Machine-learning estimates for materials that may not exist (not first-principles results)

CuZn(110) on BeO(10−10) (wurtzite structure) was studied in ML-r2SCAN+rVV10 with HSE06 band edges, where its n-type Schottky barrier height equals 5.3 eV.

Within ML-r2SCAN+rVV10, Al(001) on ZrSiO4(101) (zircon structure) (remark: this method failed a lab check) is found to have a work of separation of 1.2 J/m².